Rough figures, taken from calculations and perturbed at random.

Based on approximate HSE, the binding energy of the complex for Ca_Hf′′ + Ti_Hf′ -> (Ca_Hf–Ti_Hf)′′′ (energy cost of separating the pair) for a substitutional Ca impurity at the Hf site neighboring a substitutional Ti impurity at the Hf site in monoclinic HfO₂ (P2₁/c) is estimated at -0.54 eV.
Entry for the Si₀.₅Ge₀.₅/Si(110) heterostructure with an interfacial Ge or Si atom replaced by Be (1.19×10¹⁴ per cm²) (remark: the alloy is an ordered stand-in): approximate HSE partition energy in Si₀.₅Ge₀.₅ relative to Si = -0.65 eV.
In the case of HfO₂ with an Au₃Ni overlayer (remark: a learned potential made the glass), the W_sep (unrelaxed) from approximate r²SCAN is 1.44 J/m².
If approximate r²SCAN is used for C in place of N at the interface of In0.25Ga0.75N on GaN(0001) (2.85×10¹⁴ per cm²), the resulting partition energy in In₀.₂₅Ga₀.₇₅N relative to GaN is about -0.2 eV.
The value we adopt for the approximate HSE binding energy of the complex for neutral defects (energy cost of separating the pair) of a substitutional P impurity at the Te site neighboring an interstitial H atom in CdTe is 2.5 eV.
Approximate PBE0 puts the (-/3-) transition level above the valence band for a substitutional Ta impurity at the Hf site neighboring a vacancy on the Hf sublattice in HfZrO₄ (Pc, an ordered alloy) at 2.24 eV.
Approximate HSE binding energy of the complex for neutral defects (energy cost of separating the pair) for a substitutional Sc impurity at the Ga site neighboring a substitutional Zn impurity at the Ga site in GaN: about 0.3 eV.
